| crystal | space group | theory | high-frequency dielectric constant |
|---|---|---|---|
| IrSbSe | P2₁3, No. 198 | ML-DFT-r2SCAN | 15.7 |
| Fr₅Ba₅Sb₅Se₈S₁₂ | P2₁/m, No. 11 | ML-r2SCAN and r2SCAN+rVV10 | 5.04 |
| ScSeO₄·H₂O | C2/c, No. 15 | ML-DFT-r2SCAN | 3.07 |
| RbCr(SeO₃)₂ | P6₃mc, No. 186 | ML-DFT-r2SCAN | 3.32 |
| Cs₂Sc₃Al₅O₁₃ | P6₃/mmc, No. 194 | ML-DFT-HSE06 | 2.98 |
| Ti₂V₄SiO₁₆ | P2₁3, No. 198 | ML-DFT-r2SCAN | 4.43 |
| Sr₂FeH₆ | Fm3̄m, No. 225 | ML-DFT-HSE06 | 3.74 |
| Na₂LiPO₄ | Cmc2₁, No. 36 | ML-DFT-HSE06 | 2.26 |